ML-r2SCAN+U gives MgRu$_{2}$O$_{5}$ (Cmcm) an incompressibility of 157 GPa.